{"compound": "Rb3Sn4PtF15", "space_group": "P21/c", "system": "at a temperature of 300 K", "method": "ML-r2SCAN", "κ-weighted median phonon speed [km/s]": 1.30}
{"compound": "NdPdSb", "space_group": "F-43m", "system": "at a temperature of 300 K", "method": "ML-r2SCAN+rVV10", "κ-weighted median phonon speed [km/s]": 2.05}
{"compound": "SrSi2O5", "space_group": "P-1", "system": "at a temperature of 300 K", "method": "ML-r2SCAN", "κ-weighted median phonon speed [km/s]": 3.60}
{"compound": "MgTl2O4", "space_group": "Imma", "system": "at 300 K", "method": "ML-r2SCAN", "κ-weighted median phonon speed [km/s]": 2.15}
{"compound": "Al5Sb3Se3", "space_group": "Pmm2", "system": "at a temperature of 300 K", "method": "ML-r2SCAN+rVV10", "κ-weighted median phonon speed [km/s]": 1.98}
{"compound": "BeGeN2", "space_group": "Pna21", "system": "at a temperature of 300 K", "method": "ML-r2SCAN", "κ-weighted median phonon speed [km/s]": 5.04}
{"compound": "GeAlF6", "space_group": "R-3", "system": "at a temperature of 300 K", "method": "ML-r2SCAN+U", "κ-weighted median phonon speed [km/s]": 3.24}
{"compound": "Cd4HfZr3O12", "space_group": "P-1", "system": "at 300 K", "method": "ML-r2SCAN", "κ-weighted median phonon speed [km/s]": 2.74}
{"compound": "Dy2Se2S", "space_group": "P-3m1", "system": "at a temperature of 300 K", "method": "ML-r2SCAN", "κ-weighted median phonon speed [km/s]": 1.90}
{"compound": "Mg2MnO3", "space_group": "P-3m1", "system": "at a temperature of 300 K", "method": "ML-r2SCAN+U", "κ-weighted median phonon speed [km/s]": 4.45}
{"compound": "ordered Na1.5Li1.5ScAsPO8", "space_group": "P-1", "system": "at a temperature of 300 K", "method": "ML-r2SCAN", "κ-weighted median phonon speed [km/s]": 3.05}
{"compound": "Mg3BeSb2O9", "space_group": "P-3m1", "system": "at a temperature of 300 K", "method": "ML-r2SCAN", "κ-weighted median phonon speed [km/s]": 4.26}
{"compound": "BAlP2", "space_group": "I-42d", "system": "at a temperature of 300 K", "method": "ML-r2SCAN", "κ-weighted median phonon speed [km/s]": 5.07}
{"compound": "Rb2Li4Sc3SnO9", "space_group": "P2", "system": "at a temperature of 300 K", "method": "ML-r2SCAN+U", "κ-weighted median phonon speed [km/s]": 3.10}
{"compound": "AgCoGa4Se8", "space_group": "F-43m", "system": "at a temperature of 300 K", "method": "ML-r2SCAN", "κ-weighted median phonon speed [km/s]": 2.04}
{"compound": "K2YPuO6", "space_group": "Fm-3m", "system": "at 300 K", "method": "ML-r2SCAN", "κ-weighted median phonon speed [km/s]": 2.98}
{"compound": "GdAg2O4", "space_group": "C2/c", "system": "at 300 K", "method": "ML-r2SCAN", "κ-weighted median phonon speed [km/s]": 2.53}
{"compound": "ordered CaTe0.5S0.5", "space_group": "R3m", "system": "at a temperature of 300 K", "method": "ML-r2SCAN+rVV10", "κ-weighted median phonon speed [km/s]": 2.09}
{"compound": "ZnSc10O16", "space_group": "R3m", "system": "at a temperature of 300 K", "method": "ML-r2SCAN", "κ-weighted median phonon speed [km/s]": 4.01}
{"compound": "SiTeS", "space_group": "P1", "system": "at a temperature of 300 K", "method": "ML-r2SCAN+rVV10", "κ-weighted median phonon speed [km/s]": 1.93}
{"compound": "Ag2MgSnS4", "space_group": "I-42m", "system": "at a temperature of 300 K", "method": "ML-r2SCAN+rVV10", "κ-weighted median phonon speed [km/s]": 1.63}
{"compound": "NiGe2O5", "space_group": "C2/c", "system": "at a temperature of 300 K", "method": "ML-r2SCAN", "κ-weighted median phonon speed [km/s]": 3.68}
{"compound": "Mg5ScZnFeO10", "space_group": "P1", "system": "at a temperature of 300 K", "method": "ML-r2SCAN+U", "κ-weighted median phonon speed [km/s]": 4.48}
{"compound": "KNaIn2O(AsO4)2", "space_group": "Pm", "system": "at a temperature of 300 K", "method": "ML-r2SCAN", "κ-weighted median phonon speed [km/s]": 2.27}